Estimates from a network trained on simulations

| Crystal | Space group | Theory | Remark | Result |
|---|---|---|---|---|
| β-AlIn0.25Ga0.75O3/β-AlIn0.5Ga0.5O3 on β-Al0.25Ga1.75O3(−201) | - | an ML model of a dielectric-dependent hybrid + spin-orbit coupling | this method failed a lab check | electron barrier from the first layer into the second -0.36 eV |
| hexagonal Hf9Zr4P | No. 194 | ML-r²SCAN | - | formation energy -0.22 eV per atom |
| orthorhombic Ca3Au2Sn2 (061) surface | No. 65 | ML-r²SCAN | - | work function 3.36 eV |
| ML PtTe2 in contact with Nb(110) | - | ML-r2SCAN+rVV10 with HSE06 band edges | this method failed a lab check | electron barrier 1.03 eV |